Properties predicted by machine learning for real and hypothetical materials (not simulated directly).

Sc₅Ga₄ (space group R3̄m, #166) by ML-DFT-r2SCAN => absorptive part of the interband relative permittivity at 0.5 eV 53
Sr37CaMg3Zn2Ag17 (space group Immm) by ML-DFT-r2SCAN => absorptive part of the interband relative permittivity at 0.5 eV 80
Ba₂Pt₄BiIn₃ (space group P4̄m2, #115) by ML-DFT-r2SCAN => absorptive part of the interband relative permittivity at 0.5 eV 65
Ca₃La₄Au₄ (space group Immm, #71) by ML-DFT-r2SCAN => absorptive part of the interband relative permittivity at 0.5 eV 77
La₂NiZn₃Ge₄ (space group P4̄m2, #115) by ML-DFT-r2SCAN => absorptive part of the interband relative permittivity at 0.5 eV 64
PdPt₂Mg₅ (space group I4/mmm, #139) by ML-DFT-r2SCAN => absorptive part of the interband relative permittivity at 0.5 eV 83
NdPt₂P₂ (space group P4/nmm, #129) by ML-DFT-r2SCAN => absorptive part of the interband relative permittivity at 0.5 eV 44.4
InIr4Te8 (space group F-43m) by ML-r2SCAN+rVV10 => absorptive part of the interband relative permittivity at 0.5 eV 18.3
Ag₅Pd₄Zn₄ (space group I4/m, #87) by ML-DFT-r2SCAN => absorptive part of the interband relative permittivity at 0.5 eV 86
Ti₃Cu₂SnSbP₃ (space group R3, #146) by ML-DFT-r2SCAN => absorptive part of the interband relative permittivity at 0.5 eV 46
Y₃Co₇Ni₁₄Ge₆ (space group I4/mmm, #139) by ML-DFT-r2SCAN => absorptive part of the interband relative permittivity at 0.5 eV 86
Mg₂AuGa₅ (space group I4/mmm, #139) by ML-DFT-r2SCAN => absorptive part of the interband relative permittivity at 0.5 eV 144
Ti₄Rh₅Zn (space group P4/mmm, #123) by ML-DFT-r2SCAN => absorptive part of the interband relative permittivity at 0.5 eV 64
La2Y5Sc5P12 (space group P1) by ML-DFT-r2SCAN => absorptive part of the interband relative permittivity at 0.5 eV 2.00
CaHo₉Ga₃ (space group C2/m, #12) by ML-DFT-r2SCAN => absorptive part of the interband relative permittivity at 0.5 eV 61
Au2Si3Bi (space group P-1) by ML-DFT-r2SCAN => absorptive part of the interband relative permittivity at 0.5 eV 19.6